Estimates for ideal, clean interfaces

Im-3m W(110) on Pnma LaAsTe(001) was studied in ML-r2SCAN+rVV10 (remark: this method failed a lab check: work of separation), where its work of separation W_sep equals 1.9 J m-2.

Ce(111) deposited on HfC(001) was studied in ML-r2SCAN+rVV10 (remark: this method has passed no lab check, and failed one on pairs that react), where its work of separation W_sep equals 2.3 J m-2.

the Pd4Se(001)/GaP(100) interface was studied in ML-r2SCAN+rVV10 (remark: this method failed a lab check: work of separation), where its work of separation W_sep equals 3.6 J m-2.

Within ML-r2SCAN+rVV10, the Zr5Si3(0001)/Zn3Mo2O9(001) interface (remark: this method failed a lab check: work of separation) is found to have a work of separation W_sep of 3.3 J m-2.

the W2C(010)/rhombohedral Ga2O3(10-11) interface was studied in ML-r2SCAN+rVV10 (remark: this method failed a lab check: work of separation), where its work of separation W_sep equals 3.2 J m-2.

Within ML-r2SCAN+rVV10, the Ir(100)/SnO2(101) interface (remark: this method failed a lab check: work of separation) is found to have a work of separation W_sep of 2.4 J m-2.

the Cu2SnTe3(101)/Gd2BiO2(001) interface was studied in ML-r2SCAN+rVV10, where its work of separation W_sep equals 1.6 J m-2.

Within ML-r2SCAN+rVV10, Ccce AuSn4(010) on Fm-3m ScSb(100) is found to have a work of separation W_sep of 0.8 J m-2.

Within ML-r2SCAN+rVV10, the Cr2AlC(0001)/NiSi(111) interface is found to have a work of separation W_sep of 4.9 J m-2.

the HfTe2(0001)/YSi(111) interface was studied in ML-r2SCAN+rVV10, where its work of separation W_sep equals 0.8 J m-2.

R-3m LiPb(10-11) on I4/mcm Ta2Si(101) was studied in ML-r2SCAN+rVV10, where its work of separation W_sep equals 2 J m-2.

Fd-3m PrPt2(110) on I-43d Th3Sb4(110) was studied in ML-r2SCAN+rVV10 (remark: this method failed a lab check: work of separation), where its work of separation W_sep equals 2.3 J m-2.

the Mo2C(010)/Ho(0001) interface was studied in ML-r2SCAN+rVV10, where its work of separation W_sep equals 4 J m-2.

the TaSb2(20-1)/Cs2PbCl6(100) interface was studied in ML-r2SCAN+rVV10 (remark: this method failed a lab check: work of separation), where its work of separation W_sep equals 0.2 J m-2.

P63mc KSnAs(10-10) on P4/nmm PbClF(001) was studied in ML-r2SCAN+rVV10, where its work of separation W_sep equals 0.4 J m-2.

Within ML-r2SCAN+rVV10, the NbAs(001)/TaRu(101) interface is found to have a work of separation W_sep of 4.6 J m-2.